In place of calculations or measurements, all entries below give a machine-learned model's estimate of what the named method would yield. Some random noise has been added.

With exchange and correlation described by ML-predicted HSE06, the binding energy (positive if they attract) (between neutral defects) for Ta on N's site next to interstitial Ta in Si2N2O (Cmc21) is 1.0 eV.
Our ML-predicted HSE06 estimate of the binding energy (positive if they attract) (between neutral defects) for the Agᵢ–Liᵢ pair in B3 AlAs is 0.72 eV.
For the defect-pair binding energy for an added Ni atom on top of the layer adjacent to a single Br atom replacing S in monolayer MoS2 (remark: all defects neutral), the ML-predicted HSE06 value is 0.7 eV.
Entry for a defect pair of a tantalum interstitial and a boron vacancy in cubic boron monoarsenide: ML-predicted HSE06 binding energy of the complex (energy released on pairing) for neutral pair from neutral constituents = 3.4 eV.
This section concerns the chromium-tantalum pair (Crᵢ–Taᵢ) in α-SnO, whose binding energy (positive if they attract) (between neutral defects) in ML-predicted HSE06 is 0.5 eV.
Property: pairing energy (energy released on pairing) for neutral defects; system: oxygen at an interstitial site paired with rhenium on the silicon site (Oᵢ–Re_Si) in 3C-SiC (#216); ML-predicted HSE06 value: about 1.22 eV.
Question: For the (P_{B} + C_{i}) complex in cubic BAs, what is the complex binding energy for neutral pair from neutral constituents (positive means attraction) in ML-predicted HSE06? Answer: 1.0 eV.
For the binding energy (positive if they attract) (between neutral defects) for a pair made of a vanadium-for-cadmium substitution and lithium at an interstitial site in zinc-blende cadmium(II) telluride, the ML-predicted HSE06 value is about 0.66 eV.
Note on Cl on O's site next to Se on O's site in wurtzite BeO (P63mc): binding energy (positive if they attract) (between neutral defects) with ML-predicted HSE06 is -0.2 eV.
Modelling a pair made of Bi at the O position and Li at the Sr position in antiferrodistortive SrTiO₃ with ML-predicted HSE06, one finds that the binding energy (positive if they attract) (between neutral defects) is 4.5 eV.
Density functional theory with ML-predicted HSE06 puts the pair binding energy (neutral defects, positive = bound) for interstitial Cu next to interstitial vanadium in zinc-blende InP (F-43m) at about 0.43 eV.
The binding energy (neutral defects, positive = bound) that ML-predicted HSE06 assigns to the Sb-Fe pair (Sb_O–Fe_i) in cassiterite (SnO2) is 0.7 eV.
